Surrogate-model predictions

At the ML-predicted r²SCAN+rVV10 level, a NiGe(001)/Ag(100) stack shows a work of separation of 2.06 J/m^2.

According to ML-predicted r²SCAN+rVV10, Fd-3m Ti2C(100) on Fm-3m ScSe(100) has a work of separation of 1.53 J/m^2.

At the ML-predicted r²SCAN+rVV10 level, a Mo₂N(001)/LaOF(001) stack (remark: this method failed a lab check: work of separation) shows a work of separation of 1.16 J/m^2.

At the ML-predicted r²SCAN+rVV10 level, the Cu₃Au(111)/Li₃PO₄(010) interface (remark: this method failed a lab check: a work of adhesion's change between two substrates) shows a work of separation of 0.55 J/m^2.

At the ML-predicted r²SCAN+rVV10 level, Pm-3m Fe4N(110) on Pm-3m PdCu3(110) shows a work of separation of 4.61 J/m^2.

According to ML-predicted r²SCAN+rVV10, P4/nmm Ta2Se(001) on P63/mmc Ho(10-11) has a work of separation of 1.64 J/m^2.

At the ML-predicted r²SCAN+rVV10 level, Pm-3m HfRu(110) on I4/mmm TiAl3(112) shows a work of separation of 3.89 J/m^2.

According to ML-predicted r²SCAN+rVV10, a Cu₂CdSnTe₄(001)/Na₃OCl(100) stack has a work of separation of 0.84 J/m^2.

At the ML-predicted r²SCAN+rVV10 level, Cmc21 MoP2(010) on Fm-3m ScS(100) shows a work of separation of 1.48 J/m^2.

According to ML-predicted r²SCAN+rVV10, a ZnO(0001)B/BaZnO₂(101̄0) stack has a work of separation of 2.23 J/m^2.

According to ML-predicted r²SCAN+rVV10, a NiS(112̄0)/V(100) stack has a work of separation of 4.68 J/m^2.

According to ML-predicted r²SCAN+rVV10, a VB₂(101̄1)/ThGe(100) stack has a work of separation of 2.19 J/m^2.

At the ML-predicted r²SCAN+rVV10 level, a PdHg(110)/Pb(111) stack shows a work of separation of 1.5 J/m^2.

According to ML-predicted r²SCAN+rVV10, an AlB₂(101̄1)/As₂S₃(010) stack (remark: this method failed a lab check: work of separation) has a work of separation of 0.93 J/m^2.

At the ML-predicted r²SCAN+rVV10 level, a Nb₄O₅(101)/NaScO₂(101̄4) stack (remark: this method failed a lab check: work of separation) shows a work of separation of 1.16 J/m^2.

At the ML-predicted r²SCAN+rVV10 level, a Bi(0001)/PtAl(111) stack shows a work of separation of 1.53 J/m^2.